The following values are all machine-learning estimates of the named functional's results, rather than calculations or measurements. Some random noise has been added.

If surrogate r2SCAN meta-GGA is used for one tantalum atom in an interstitial position at an interface site in the WC/Si(111) stack (remark: an idealized interface), the resulting dopant segregation energy is about -3.4 eV.
System: the nickel interstitial located at the Si(001)/Er5Si3 boundary (remark: an idealized interface); functional: surrogate r2SCAN meta-GGA; dopant segregation energy (positive if the dopant prefers the semiconductor interior to every interface site): -1.3 eV.
At the surrogate r2SCAN meta-GGA level, the energy of segregation (dopant at the optimal interface site minus dopant in the semiconductor) for arsenic substituting for Si at the interface of Ni2B on Si(111) (remark: an idealized interface) is -0.5 eV.
For reference, the surrogate r2SCAN meta-GGA segregation energy (dopant energy at the best interface site minus that inside the semiconductor) for an extra niobium atom between lattice sites at the Cu/Si(001) interface (remark: an idealized interface) is -1.0 eV.
The table lists the surrogate r2SCAN meta-GGA segregation energy (energy change on moving the dopant from inside the semiconductor to its most stable interface site) for magnesium occupying one Si site at the interface that Si(111) forms with PdCu3 (remark: an idealized interface) as about -3.2 eV.
For an extra manganese atom between lattice sites at an interface site in the W (bcc)/Si(111) stack (remark: an idealized interface), the segregation energy (minimum dopant energy over interface sites minus its energy within the semiconductor) expected from surrogate r2SCAN meta-GGA is -2.4 eV.
Property: dopant segregation energy (positive if the dopant prefers the semiconductor interior to every interface site); system: a single tellurium atom replacing Si located at the Si(001)/Ti3Au boundary (remark: an idealized interface); surrogate r2SCAN meta-GGA value: -2.1 eV.
According to surrogate r2SCAN meta-GGA, the segregation energy (best interface site versus semiconductor bulk, negative values favour pile-up) for WSi2 on Ge(110) with arsenic on the Ge sublattice at the interface (remark: an idealized interface) equals -0.84 eV.
Within the surrogate r2SCAN meta-GGA approximation, the minimum segregation energy (interface minus semiconductor interior, at the most favourable site) for an extra iron atom between lattice sites at the interface of PdSn4 on Si(110) (remark: an idealized interface) takes the value -1.37 eV.
Within surrogate r2SCAN meta-GGA, the solute segregation energy (energy with the dopant at its preferred interface site less that with it in the semiconductor) for magnesium substituting for Si at the interface of Pd3Pb (relaxed from COD 1538795) on SiGe(001) (remark: an idealized interface) comes to about -2.7 eV.
For an extra copper atom between lattice sites placed at the GdSi2-on-Si(001) interface (remark: an idealized interface), the surrogate r2SCAN meta-GGA interface segregation energy is -1.4 eV.
For substitutional indium on the Si site at the boundary between Si(001) and a film of Hf2La2O7 (remark: an idealized interface; a learned potential made the glass), the segregation energy (minimum dopant energy over interface sites minus its energy within the semiconductor) at the surrogate r2SCAN meta-GGA level of theory is about 0.2 eV.
For one magnesium atom in place of a host Si atom at the interface of Si(110) with an overlayer of PtAl2 (remark: an idealized interface), we find the surrogate r2SCAN meta-GGA interface segregation energy (referenced to the dopant inside the semiconductor, negative if the best interface site attracts it) to be -2.75 eV.
In the case of a single silicon atom replacing Ge placed at the MoSi2-on-Ge(001) interface (remark: an idealized interface), the interfacial dopant segregation energy from surrogate r2SCAN meta-GGA is -0.32 eV.
System: the Y2Zr2O7/Si3Ge(001) interface with the B_Si substitutional defect (remark: an idealized interface; a learned potential made the glass); functional: surrogate r2SCAN meta-GGA; solute segregation energy (energy with the dopant at its preferred interface site less that with it in the semiconductor): -0.51 eV.
